{"formula": "Ir₂S₃", "sg": "#60", "case": "pair of Ir_S and S_Ir antisite defects, charge: 0", "xc": "ML-r2SCAN", "energy cost of swapping two nearby atoms [eV]": 5.1}
{"formula": "InF₂", "sg": "#12", "xc": "ML-r2SCAN", "remark": "without LO-TO splitting", "highest-frequency Γ mode without LO–TO splitting [cm-1]": 463}
{"formula": "YHfIr", "sg": "P4/nmm", "xc": "ML-r2SCAN", "B_0 [GPa]": 113}
{"formula": "AlInP₂(100) [zincblende (110)]/Si₂CN₄(100) interface", "xc": "ML-r²SCAN+rVV10 with HSE06 band edges", "valence band discontinuity ΔE_v (positive if higher in the film) [eV]": 1.5}
{"formula": "BaZrO₃–LaₓY₁₋ₓScO₃ (x = 0.5) heterointerface (substrate: SrZr₀.₂₅Sn₀.₇₅O₃(001))", "xc": "an ML model of a dielectric-dependent hybrid+SOC", "remark": "this method failed a lab check", "valence band discontinuity ΔE_v (positive if higher in the first layer) [eV]": -0.4}
{"formula": "Sc₂S₃", "sg": "#70", "case": "Mn substituting for Sc (Mn_Sc)", "xc": "ML-HSE06", "remark": "further charges may be stable", "charge-state transition level (0/-) referenced to the VBM [eV]": 0.9}
{"formula": "RhGeTe₄", "sg": "#12", "case": "neutral Ge monovacancy (V_Ge), Ge-rich", "xc": "ML-r2SCAN", "energy of formation [eV]": 1.3}
{"formula": "Pt3Si on AlSb(110)", "xc": "ML-r2SCAN", "interfacial energy per unit area (γ_int) [J/m2]": -0.5}
{"formula": "InₓAl₁₋ₓN (x = 0.25)–AlₓGa₁₋ₓN (x = 0.4375) heterointerface (substrate: Al₀.₁₈₇₅Ga₀.₈₁₂₅N(0001))", "xc": "ML-HSE06+SOC", "remark": "this method failed a lab check", "valence band discontinuity ΔE_v (positive if higher in the first layer) [eV]": 0.1}
{"formula": "amorphous Si78Co22 oxide", "xc": "ML-r²SCAN+rVV10", "remark": "a learned potential made the glass", "ρ [g/cc]": 2.6}
{"formula": "AgNbS3", "sg": "P31", "xc": "ML-r2SCAN", "shear modulus [GPa]": 17}
{"formula": "ZrNi₆Si", "sg": "#123", "xc": "ML-r2SCAN", "shear modulus [GPa]": 92}
{"formula": "Ba₁₄Co₅Ag₁₅F₂₁", "sg": "#200", "xc": "ML-r²SCAN+U", "E_f [eV/atom]": -2.2}
{"formula": "Ni(111) on Al-ended Ti2AlC(0001) (211 MAX structure)", "xc": "ML-r²SCAN+rVV10", "remark": "this method failed a lab check", "work of separation (WoS) [J/m2]": 4.2}
{"formula": "Cu2MgFeO6", "sg": "Fm-3m", "xc": "ML-r²SCAN+U", "plasma frequency ω_p [eV]": 2.3}
{"formula": "NaTaO₃–CaZrₓTi₁₋ₓO₃ (x = 0.75) heterointerface (substrate: BaSn₀.₂₅Ti₀.₇₅O₃(001))", "xc": "an ML model of a dielectric-dependent hybrid+SOC", "remark": "this method failed a lab check", "conduction band discontinuity ΔE_c (positive if higher in the second layer) [eV]": 0.6}
{"formula": "BaSrTi₂O₆(110) [perovskite (100)] with a Bi(0001) overlayer, lattice match 2", "xc": "ML-r²SCAN+rVV10", "remark": "this method failed a lab check", "work of interfacial separation [J/m2]": 0.4}
{"formula": "Na₄Li₂WNiAs₄", "sg": "#23", "case": "pair of Li_As and As_Li antisite defects, charge: 0", "xc": "ML-r2SCAN", "energy cost of swapping two nearby atoms [eV]": 2.0}
{"formula": "amorphous Bi₀.₄₄Ti₀.₄₁Al₀.₁₅O₁.₇₁", "xc": "ML-r²SCAN+rVV10", "remark": "a learned potential made the glass", "Young's modulus (Y) [GPa]": 79}
{"formula": "BiOsO₄", "sg": "#63", "case": "(023) surface plane, from the bulk band edges", "xc": "ML-HSE06", "ionization potential (IP) [eV]": 6.5}
{"formula": "Sr₂TiTl₅F₁₄", "sg": "#20", "xc": "ML-r2SCAN", "effective mass (holes) [m0]": 13}
{"formula": "amorphous As27Te53Se20", "xc": "ML-HSE06", "remark": "a learned potential made the glass", "predicted bandgap without tail states [eV]": 1.4}
{"formula": "Ti₃Ni₃Ge₂Si", "sg": "#189", "xc": "ML-r2SCAN", "bulk resistivity at room temperature [μΩ-cm]": 93}
{"formula": "amorphous Zn₀.₇₃Hf₀.₂₇O₁.₂₇", "xc": "ML-r2SCAN", "remark": "a learned potential made the glass", "total dielectric constant (electronic + ionic)": 15}